Neural-network predictions for possibly hypothetical materials (not calculations)

Formula; Space group; System; Method; Surface energy [J m-2]
(001) Ni2(HPO3)3·H2O surface; C2/c; -; ML-DFT (r2SCAN); 0.35
(0001) Ti2Sn3 surface; P-3m1; -; ML-DFT (r2SCAN); 0.55
(10-11) Cs2InPu3O12 surface; R-3m; -; ML-r²SCAN+U+rVV10; 0.67
(0001) Ni2Sr3Ta4S15 surface; P-3m1; -; ML-DFT (r2SCAN); 0.10
SrAg8In4; I4/mmm; (001) surface; ML-DFT (r2SCAN); 0.79
TeO3; P3; (11-20) surface; ML-DFT (r2SCAN); 1.03
K6InTe4Cl; P63mc; (10-10) surface; ML-r²SCAN+rVV10; 0.29
(100) In5SbP4 surface; Cmc2_1; -; ML-r²SCAN+rVV10; 0.65
(0001) Y7In2CN4 surface; P-3m1; -; ML-DFT (r2SCAN); 1.21
(113) Cu3NiO6 surface; P2_1/m; -; ML-DFT (r2SCAN); 0.84
(411) Na3Rh4Ge4 surface; I-43m; -; ML-DFT (r2SCAN); 1.14
(10-11) LaCuSi surface; P6_3/mmc; -; ML-DFT (r2SCAN); 1.21
(100) Ti9V2Cd2N8 surface; C2/m; -; ML-DFT (r2SCAN); 1.22
(100) CaCd2Se2S surface; Imm2; -; ML-r²SCAN+rVV10; 0.49
(001) Ce2Zr3Ge2P4Os7 surface; P4mm; -; ML-DFT (r2SCAN); 1.23
NiCu4Ge; P21/m; (101) surface; ML-DFT (r2SCAN); 1.47
(11-20) Li3Y7Ge2S8 surface; R3m; -; ML-DFT (PBEsol); 0.87
(110) Mg6Cd6Hf12BiP23 surface; P1; -; ML-DFT (r2SCAN); 0.81
(1-11) C19H15NO5 surface; P-1; -; ML-r²SCAN+rVV10; 0.15
(10-11) GaCr7O12 surface; P3; -; ML-r²SCAN+U; 1.89
(010) La6SbS4 surface; Cmcm; -; ML-r²SCAN+rVV10; 0.99
SrYBS4; P21/m; (010) surface; ML-DFT (r2SCAN); 0.43
(110) Mg4HfN4 surface; P1; -; ML-DFT (r2SCAN); 1.47
(10-10) KCuTe surface; P6_3/mmc; -; ML-DFT (r2SCAN); 0.38
CaBi2S4; C2/c; (100) surface; ML-DFT (r2SCAN); 0.26
Pt2AgAs3; P21; (101) surface; ML-r²SCAN+rVV10; 1.22
(103) CuZnSiPSe2 surface; I-42d; -; ML-r²SCAN+rVV10; 0.77
(100) Ba3Pr4Dy2Se4S8 surface; P2; -; ML-r²SCAN+rVV10; 0.81
PbBiAsSe; R3m; (11-20) surface; ML-r²SCAN+rVV10; 0.58
(20-21) BaPtBi surface; P-6m2; -; ML-DFT (r2SCAN); 0.61
Tl3NiPt8; R3m; (10-11) surface; ML-DFT (r2SCAN); 1.16
(211) AgRh2Te4 surface; Fd-3m; -; ML-r²SCAN+rVV10; 0.81